Learned estimates of DFT results for materials that may not exist.

## Fe2VBO6 [P2_12_12_1, No. 19]
ML-r2SCAN+U results
volume: 9.69 Å³/atom

## LiAlSi2As4 [I-42m, No. 121]
ML-hybrid DFT (HSE06) results
volume: 21.8 Å³/atom